Surrogate-model predictions

{"compound": "rhombohedral LAO", "space_group": "R3̄c", "system": "Lu substitutional on La adjacent to a W substitutional on La", "method": "estimated DFT-HSE06", "remark": "shallow levels aren't counted", "(+3/+2) defect level above the top of the valence band [eV]": 2.55}
{"compound": "monoclinic hafnia", "space_group": "P2₁/c", "system": "Ba substitutional on Hf adjacent to an O interstitial", "method": "ML-estimated DFT-HSE06", "remark": "shallow levels aren't counted", "(+1/0) defect level above the top of the valence band [eV]": 0.84}
{"compound": "monoclinic gallium(III) oxide", "system": "Sn substitutional on Ga adjacent to Na in an interstitial position", "method": "estimated DFT-HSE06", "binding energy E_b (> 0 is attractive) for Fermi level at the host's own trapped hole's level [eV]": -0.38}
{"compound": "4H-silicon carbide", "space_group": "P6₃mc", "system": "P substitutional on Si adjacent to a vacancy on the Si sublattice", "method": "surrogate DFT-HSE06", "binding energy E_b (> 0 is attractive) for neutral defects [eV]": 2.51}
{"compound": "hexagonal boron nitride", "system": "Sn substitutional on B adjacent to an Y substitutional on B", "method": "ML-DFT-HSE06", "remark": "shallow levels aren't counted", "(+2/+1) defect level above the top of the valence band [eV]": 0.45}
{"compound": "AlAs (aluminum arsenide)", "system": "Li in an interstitial position adjacent to Mn in an interstitial position", "method": "ML-estimated DFT-HSE06", "binding energy E_b (> 0 is attractive) for Liᵢ⁺¹ + Mnᵢ⁺¹ ⇌ (Liᵢ–Mnᵢ)⁺² [eV]": -0.13}
{"compound": "GaN", "space_group": "P63mc", "system": "Cu migration by the interstitial mechanism, wurtzite, charge +2", "method": "ML-DFT-r2SCAN", "migration barrier [eV]": 0.83}
{"compound": "monoclinic zirconium dioxide", "space_group": "P2₁/c", "system": "Lu substitutional on Zr adjacent to Co in an interstitial position", "method": "estimated DFT-HSE06", "binding energy E_b (> 0 is attractive) for E_F = E_v + E_g/2 [eV]": 0.59}
{"compound": "diamond cubic Si", "space_group": "Fd-3m", "system": "Li on Si's site next to interstitial N", "method": "estimated DFT-HSE06", "binding energy E_b (> 0 is attractive) for Li_{Si}⁻¹ + Nᵢ⁰ ⇌ (Li_{Si}–Nᵢ)⁻¹ [eV]": 1.72}
{"compound": "In₂O₃ (indium(III) oxide)", "space_group": "Ia3̄", "system": "C hopping between interstitial positions, bixbyite, charge state +2", "method": "ML-DFT-r2SCAN", "migration barrier [eV]": 1.45}
{"compound": "GaAs (gallium(III) arsenide)", "system": "Mg substitutional on Ga adjacent to a W substitutional on Ga", "method": "ML-DFT-HSE06", "binding energy E_b (> 0 is attractive) for Mg_{Ga}⁻¹ + W_{Ga}⁺² ⇌ (Mg_{Ga}–W_{Ga})⁺¹ [eV]": 0.56}
{"compound": "AlN (aluminum nitride)", "system": "Ge hopping between interstitial positions, charge state -2", "method": "surrogate DFT-HSE06", "migration barrier [eV]": 1.7}
{"compound": "rutile germania", "space_group": "P4₂/mnm", "system": "Cd substitutional on Ge adjacent to a Sr substitutional on Ge", "method": "surrogate DFT-HSE06", "binding energy E_b (> 0 is attractive) for Cd_{Ge}⁻² + Sr_{Ge}⁻² ⇌ (Cd_{Ge}–Sr_{Ge})⁻⁴ [eV]": -1.44}
{"compound": "rutile stannic oxide", "system": "Ca substitutional on Sn adjacent to a Si substitutional on Sn", "method": "surrogate DFT-HSE06", "binding energy E_b (> 0 is attractive) for neutral defects [eV]": 1.09}
{"compound": "Sc2O3", "space_group": "Ia-3", "system": "C migration by the vacancy mechanism, bixbyite, on O's site, paired with a vacancy of O, charge -2", "method": "estimated DFT-r2SCAN", "migration barrier [eV]": 3.06}
{"compound": "Ge (germanium)", "system": "substitutional C impurity adjacent to Cr in an interstitial position", "method": "estimated DFT-HSE06", "binding energy E_b (> 0 is attractive) for n-type limit, E_F = E_c [eV]": 0.4}